Surrogate-model predictions

Formula  Theory  Remark  Work of separation [J m-2]
hexagonal Sc5Si3(0001) on cubic Mg2Sn(111)  ML-r²SCAN+rVV10  this method failed a lab check: work of separation  2.17
Pm-3m TiRe(111) on Pm-3n Nb3Sn(100)  ML-r²SCAN+rVV10  -  5.42
Ca(001)/BeAl2O4(100) (olivine structure) stack  ML-r²SCAN+rVV10  this method failed a lab check: a work of adhesion's change between two substrates  1.81
Zr(0001)/PtSi(111) (MnP structure) stack  ML-r²SCAN+rVV10  this method has passed no lab check, and failed one on pairs that react  4.2